Surrogate-model predictions

rhombohedral LaAlO$_3$(11$\bar{2}$0) grown on tetragonal Ba$_4$Sb$_2$O(001); estimated r²SCAN+rVV10; work of separation: 0.9 J/m²
I4/mcm Mo2B(211) on Fm-3m KH(100); estimated r²SCAN+rVV10 (remark: this method failed a lab check: work of separation); work of separation: 1.19 J/m²